# Predictions of a model fitted to DFT (not first-principles results)

Formula & Symmetry & Case & Method & Remark & Result \\
\hline
C20H13BrO2S & No. 2 & - & ML-r2SCAN & - & below-gap reflectance 0.081 \\
Ti6Zn12HgGe3Au9 & P-4m2 & - & ML-r2SCAN & - & imaginary dielectric function ε2(633 nm) 22.9 \\
MgAu3Zn8 & No. 156 & - & ML-r2SCAN & - & stiffness matrix element C11 165 GPa \\
Mg3CoN & No. 63 & - & ML-r2SCAN & - & stiffness matrix element C33 174 GPa \\
MnFeCo3P2O11 & No. 1 & - & ML-r²SCAN+U shifted to the HSE06 gap & - & direct absorption onset at α = 1 μm⁻¹ 2.31 eV \\
(10-13)-oriented iron(II) iodide surface & No. 164 & from the bulk band edges & ML-r²SCAN+U+rVV10 & - & E_vac − E_CBM 4.03 eV \\
K3BP2 & No. 14 & - & ML-r2SCAN & - & glass limit of κ_lat 0.497 W/(m·K) \\
Pt2C2Cl & C2/c & - & ML-r2SCAN & probably metallic, and in good metals electrons carry most of the heat & glass limit of κ_lat 0.593 W/(m·K) \\
GdYS3 & Pnma & - & ML-r2SCAN & - & spacing of the two lowest conduction bands in the spin channel of the CBM 0.24 eV \\
Mg2Zn2Sn & P4/mbm & - & ML-r2SCAN & - & calculated density 5.12 g/cc \\
Cs2SnTeS2 & No. 12 & - & ML-r²SCAN+SOC & - & CB spin-splitting coefficient α 0.0000 eV Å \\
ordered In0.25Ga0.75N & No. 58 & evaluated at temperature T = 300 K & ML-r2SCAN & - & κL along c 80 W/(m·K) \\
Ca2MgAl2 & No. 71 & - & ML-r2SCAN & - & ε1 at 633 nm -11.3 \\
C6H10N4O8As2Zn & No. 2 & - & ML-r²SCAN+rVV10 & - & energy distance from the lowest conduction band to the next 0.10 eV \\
Cu3AgSn2Hg2Se8 & No. 121 & - & ML-r2SCAN & - & interband ε2 at 1.25 eV 6.8 \\
amorphous Ga30Ge4Se66 & - & - & ML-r²SCAN+rVV10 & a learned potential made the glass & average bond distance 2.428 Å \\
Cu2TiO4 & Imma & - & ML-r2SCAN & - & largest atomic magnetic moment 0.64 μB \\
Zr3Sc4N5 & No. 189 & - & ML-r2SCAN & - & intensity reflection coefficient at 633 nm 47.0 % \\
Sm(SLi)3 & No. 176 & - & ML-r2SCAN & 4f levels left out & predicted smallest direct band-gap energy Eg,dir 3.05 eV \\
K3Al2P3 & No. 11 & - & ML-r²SCAN+rVV10 & - & predicted band gap volume deformation potential -0.70 eV \\
YTlTeO6 & No. 163 & - & ML-r2SCAN & - & electron DOS mass mde 0.39 m0 \\
InBaMoO6 & No. 102 & - & ML-r²SCAN+U & - & paramagnetic Curie temperature θp 45 K \\
Ca3LaN3 & No. 63 & - & ML-r2SCAN & - & transverse acoustic velocity 3.22 km/s \\
GeTaS4 & No. 38 & - & ML-r²SCAN+rVV10 & - & N(EF) 0.241 per eV per atom \\
Ni7GaB2 & No. 139 & - & ML-r2SCAN & - & μ0M 0.057 T \\
Mg2Co2Ga & No. 71 & - & ML-r2SCAN & - & calculated density 5.08 g/cc \\
Te & P3121 & F on Te's site, in the growth that favours it most & ML-r²SCAN+rVV10 with HSE06 band edges & further charges may be stable & charge-state +1 formation energy (EF at the VB maximum) 1.08 eV \\
Ba5Sr2Mn2 & P-3m1 & - & ML-r2SCAN & - & density of states at the Fermi level with spin-orbit coupling 0.77 per eV per atom \\
Ca3ScAlSiS8 & No. 11 & - & ML-r²SCAN+SOC & - & CB spin-splitting coefficient α 0.0000 eV Å \\
CaPtSbGa & C2/m & - & ML-r2SCAN & - & intensity reflection coefficient at 650 nm 48.8 % \\
CuBe2GaSe4 & I-42m & at 300 K & ML-r2SCAN & - & ω at 90% κph accumulation 114 cm⁻¹ \\
Cs2RbSrMg6Br17 & No. 1 & - & ML-r²SCAN+rVV10 shifted to the HSE06 gap & - & optical absorption coefficient for vertical transitions at a wavelength of 589 nm 0.0 per μm \\